Estimates, from a fitted model

For each compound: ML-estimated band gap [eV]; ML-estimated volume per atom [Å³/atom]; ML-estimated coefficient of thermal conductivity [W/(m K)]; ML-estimated formation enthalpy [eV/atom]; ML-estimated bulk modulus [GPa]
AlBiP2O8, 4.6 12.74 2.3 -2.5 63
SrLa6MnO12, 2.8 15.25 1.7 -3.4 130
K$_{0.9}$Cs$_{0.1}$AsSe$_2$, 1.8 30.6 0.9 -0.67 15.3
MoOBr$_4$, 1.6 27.8 1.1 -0.9 12.9
CuNaAsS$_3$, 1.9 21.5 1.0 -0.51 29.5
La$_3$GaCu$_{0.6}$Ni$_{0.4}$Se$_7$, 1.5 25.2 0.9 -1.6 56
ZnMoN2, 1.2 10.05 18 -0.47 257
Ti$_{1.007}$Se$_{1.95}$S$_{0.05}$, 0.08 21.7 3.4 -1.2 38.4